Machine-learning estimates for real and hypothetical materials (not first-principles results).

film of crystalline Mo₃Ta on a-ZrO₂, interfacial oxygen 4.5 nm⁻² by ML-r²SCAN (remark: a learned potential made the glass) -> unrelaxed work of separation 3.11 J m⁻²
film of crystalline SbZnN₂ on a-Al₂O₃, interfacial oxygen 4.5 nm⁻² by ML-r²SCAN (remark: a learned potential made the glass) -> unrelaxed work of separation 2.37 J m⁻²